Approximate values from a learned model:

When Zn0.0625Cd0.9375Te/Cd0.75Mg0.25Te on MgTe(001) is calculated with ML-HSE06+SOC (remark: this method failed a lab check), the barrier height for holes going from Zn0.0625Cd0.9375Te to Cd0.75Mg0.25Te is 0.17 eV.

We ran ML-r2SCAN+rVV10 with HSE06 band edges on Mo (110)/CaWO4 (001) (scheelite type) and found that its n-type SBH is 1.26 eV.

When the AlAs0.75P0.25/Al0.875Ga0.125As0.8125P0.1875 heterojunction on a (001) Si substrate is calculated with ML-HSE06+SOC (remark: this method failed a lab check), the barrier height for holes going from AlAs0.75P0.25 to Al0.875Ga0.125As0.8125P0.1875 is -0.10 eV.

When a rock-salt KH (100)/cubic TaN (100) junction is calculated with ML-r2SCAN+rVV10 (remark: this method failed a lab check), the work of separation (WoS) is 0.79 J/m2.

We ran ML-r2SCAN with HSE06 band edges on a substitutional Sb impurity at the Te site (Sb_{Te}) in hexagonal Ba3Te2O9 in P63/mmc (growth conditions most conducive to defect formation) (remark: further charges may be stable) and found that its ΔH_f (E_F = E_VBM + E_g/2) is 0.87 eV.

We ran ML-r2SCAN+rVV10 on a bilayer of VRuSe4 (remark: this method failed a lab check) and found that its reversible work of separation per unit interface area is 0.376 J/m2.

When the (010) surface of Y7Ir2S2 in Imm2 is calculated with ML-RPBE, the energy of carbon adsorption with the revised Perdew–Burke–Ernzerhof (RPBE) functional is 1.86 eV.

We ran ML-r2SCAN meta-GGA on a neutral Sr vacancy in SrZn3O4 in Pmn21 (Sr-rich) and found that its ΔE_f is 8.13 eV.

We ran ML-r2SCAN+rVV10 on a tetragonal ZnGeAs2 (101)/c-BN (110) junction (remark: this method failed a lab check) and found that its work of separation (WoS) is 0.41 J/m2.

When the (131) surface of SmZrB4 in Cmmm is calculated with ML-r2SCAN meta-GGA, the work function is 3.41 eV.

We ran ML-HSE06 hybrid DFT on hexagonal MgGe2W9Se27 in P-6c2 and found that its predicted bandgap energy is 0.23 eV.

When Fm-3m LiI(110) on Pm-3m LaSn3(100) is calculated with ML-r2SCAN+rVV10 (remark: this method failed a lab check), the work of separation (WoS) is 0.60 J/m2.

When NaRhO2 in P63/mmc is calculated with ML-r2SCAN meta-GGA, the total (electronic + ionic) dielectric constant is 9.2.

We ran ML-r2SCAN meta-GGA on orthorhombic La4Mn3RhSi4B12 in C222 and found that its enthalpy of formation is -0.59 eV atom⁻¹.

When an orthorhombic TaW2Rh2NiB3(140) slab in Amm2 is calculated with ML-r2SCAN meta-GGA, the surface energy is 2.95 J/m2.

When a-HfO2 with a NbIr metal gate is calculated with ML-r2SCAN meta-GGA (remark: a learned potential made the glass), the unrelaxed work of separation is 3.29 J/m2.

When monoclinic HfZrN2Te in P21/m is calculated with ML-r2SCAN meta-GGA, the average electron effective mass is 0.70 mₑ.

We ran ML-r2SCAN meta-GGA on rhombohedral Li2BaCu2P2 in R-3m and found that its shear modulus of elasticity is 42.9 GPa.

When monoclinic CuBTeS in Cc is calculated with ML-HSE06 hybrid DFT, the predicted bandgap energy is 1.93 eV.

We ran ML-r2SCAN+rVV10 on a tetragonal Ba3Hf2S7(112) slab in I4/mmm (from the bulk band edges) and found that its VBM depth below vacuum is 5.07 eV.

When Ca7Mg7In6Pt4Rh4 in Pmm2 is calculated with ML-r2SCAN meta-GGA, the plasma energy is 3.42 eV.

When a tetragonal CuZr2O5(001) slab in I4/m (from the bulk band edges) is calculated with ML-r2SCAN+U, the VBM depth below vacuum is 6.62 eV.

We ran ML-r2SCAN meta-GGA on a rhombohedral Zr6ErO12(0001) slab in R-3 and found that its work function is 3.14 eV.

We ran ML-r2SCAN+U on rhombohedral Ag2MgMn2O6 in R-3 and found that its effective hole mass is 2.80 mₑ.